Estimated by a model fitted to DFT

Compound, Functional, Remark, Work of separation (WoS) [J/m^2]
WS2(0001) [P63/mmc]/BaO(100) [Fm-3m], surrogate r²SCAN+rVV10, -, 0.43
Cr5B3(001) [I4/mcm]/V3Sb(100) [Pm-3n], surrogate r²SCAN+rVV10, -, 5.24
Na(100) [Im-3m]/Ca4Bi2O(001) [I4/mmm], surrogate r²SCAN+rVV10, this method failed a lab check: work of separation, 0.37
LaGa2(10-11) [P6/mmm]/Si(100) [Fd-3m], surrogate r²SCAN+rVV10, this method failed a lab check: work of separation, 1.88